# Output of a DFT surrogate for materials that may not exist (not calculations)

crystal, functional, remark, change in threshold voltage [V]
amorphous SiO2/HfO2 gate stack with 75% Mo–25% Mg oxide dipole layer, ML-r2SCAN, a learned potential made the glass; this method failed a lab check; the HfO2 is largely crystalline, -0.246
stack with a mixed oxide of vanadium (50%) and scandium (50%) between amorphous SiO2 and amorphous HfO2 at a coverage of 3.6×10¹⁴ cations/cm², ML-r2SCAN, a learned potential made the glass; this method failed a lab check; the HfO2 is largely crystalline, -0.156